Estimated by a model fitted to DFT

Calculations on a complex of an Y substitutional on Si and a Hf substitutional on Si in quartz (silica) in #154 with ML-estimated HSE06 yield a complex binding energy (Hf_{Si}⁰ + Y_{Si}⁻¹ ⇌ (Hf_{Si}–Y_{Si})⁻¹, positive = bound) of -0.07 eV.

Calculations on a complex of a Fe interstitial defect and a C substitutional on O in m-zirconia with estimated HSE06 (remark: shallow levels aren't counted) yield a (+2/0) charge transition level above the VBM of 2.69 eV.

Calculations on a complex of a Mg substitutional on Ga and a F substitutional on As in zinc blende gallium arsenide in #216 with estimated HSE06 (remark: shallow levels aren't counted) yield a (+1/0) charge transition level below the CBM of 0.4 eV.

Calculations on diffusion of interstitial Cu in silicon carbide in #186 (4H, q=+2) with surrogate HSE06 yield a migration barrier of 1.8 eV.

Calculations on a complex of a Ni interstitial defect and a Hf substitutional on Al in theta-alumina with ML-HSE06 yield a complex binding energy (EF at the CBM, positive = bound) of 0.95 eV.

Calculations on a complex of a vanadium interstitial defect and a Zn substitutional on Ga in wurtzite gallium nitride with surrogate HSE06 (remark: shallow levels aren't counted) yield a (+2/+1) charge transition level below the CBM of 1.31 eV.

With ML-predicted HSE06, we obtain for a complex of an O interstitial defect and a N interstitial defect in zinc blende Si0.5Ge0.5 (an ordered alloy) (remark: shallow levels aren't counted) a (0/-1) charge transition level above the VBM of 0.57 eV.

Calculations on a complex of an O substitutional on N and a Hf substitutional on B in cubic boron nitride with estimated HSE06 (remark: shallow levels aren't counted) yield a (0/-2) charge transition level above the VBM of 5.23 eV.

With surrogate HSE06, we obtain for a complex of a Ti substitutional on Zn and a Ge substitutional on Zn in IGZO in #10 (an ordered alloy) a complex binding energy (Ge_{Zn}⁺² + Ti_{Zn}⁺² + 2 e⁻ ⇌ (Ge_{Zn}–Ti_{Zn})⁺², positive = bound) of -0.86 eV.

With ML-estimated HSE06, we obtain for a complex of a Mg substitutional on Hf and a Lu substitutional on Hf in m-hafnium oxide a complex binding energy (Lu_{Hf}⁻¹ + Mg_{Hf}⁰ ⇌ (Lu_{Hf}–Mg_{Hf})⁻¹, positive = bound) of 0.4 eV.

With estimated HSE06, we obtain for a complex of an Y substitutional on Ga and a Na substitutional on Ga in beta-gallium oxide in #12 a complex binding energy (Na_{Ga}⁺¹ + Y_{Ga}⁰ ⇌ (Na_{Ga}–Y_{Ga})⁺¹, positive = bound) of 0.26 eV.

Calculations on Li on Al's site next to interstitial Cr in wurtzite AlN in P63mc with ML-estimated HSE06 yield a complex binding energy (Li_{Al}⁻² + Cr_{i}⁰ ⇌ (Li_{Al}–Cr_{i})⁻², positive = bound) of 0.74 eV.

Calculations on Au migration by the vacancy mechanism in C in Fd-3m (diamond-cubic, on C's site, paired with a vacancy of C, charge +1) with estimated r²SCAN yield a migration barrier of 8.31 eV.

Calculations on a complex of a Be substitutional and an As substitutional in diamond cubic silicon in #227 with surrogate HSE06 yield a complex binding energy (As_{Si}⁺¹ + Be_{Si}⁻² ⇌ (As_{Si}–Be_{Si})⁻¹, positive = bound) of 1.12 eV.

With estimated HSE06, we obtain for diffusion of interstitial Be in zinc sulfide in #216 (zinc-blende, q=0) a migration barrier of 0.86 eV.

Calculations on a complex of an Y substitutional on In and a Ti substitutional on In in cubic indium oxide with ML-HSE06 yield a complex binding energy (Ti_{In}⁺¹ + Y_{In}⁰ ⇌ (Ti_{In}–Y_{In})⁺¹, positive = bound) of 0.1 eV.

Calculations on a complex of a Li interstitial defect and an Al substitutional on Ti in anatase titanium dioxide in #141 with ML-HSE06 yield a complex binding energy (neutral pair from neutral constituents, positive = bound) of 3.19 eV.

With estimated r²SCAN, we obtain for diffusion of interstitial K in cuprous oxide in #224 (cuprite, q=+1) a migration barrier of 0.29 eV.

Calculations on a complex of a Mn interstitial defect and a Na substitutional on Y in cubic yttrium oxide with ML-HSE06 yield a complex binding energy (Na_{Y}⁻¹ + Mn_{i}⁺³ ⇌ (Na_{Y}–Mn_{i})⁺², positive = bound) of 2.93 eV.

Calculations on a complex of a Ni interstitial defect and a Ni substitutional on Mg in magnesium oxide in #225 with estimated HSE06 (remark: shallow levels aren't counted) yield a (+2/+1) charge transition level below the CBM of 4.34 eV.

Calculations on a complex of an O vacancy and a P substitutional on Sc in C-type scandium oxide with ML-estimated HSE06 (remark: shallow levels aren't counted) yield a (+2/+1) charge transition level below the CBM of 1.96 eV.

With ML-estimated HSE06, we obtain for O on P's site next to Te on P's site in zinc-blende InP in F-43m a complex binding energy (O_{P}⁰ + Te_{P}⁺¹ + e⁻ ⇌ (O_{P}–Te_{P})⁰, positive = bound) of 0.43 eV.

Calculations on a complex of a Ta substitutional on Ti and a P substitutional on O in antiferrodistortive strontium titanate with surrogate HSE06 yield a complex binding energy (P_{O}⁺⁵ + Ta_{Ti}⁺¹ ⇌ (P_{O}–Ta_{Ti})⁺⁶, positive = bound) of -0.14 eV.

Calculations on interstitial Cu next to interstitial H in alpha-quartz GeO2 in P3121 with ML-predicted HSE06 yield a complex binding energy (Cu_{i}⁺¹ + H_{i}⁺¹ ⇌ (Cu_{i}–H_{i})⁺², positive = bound) of -0.58 eV.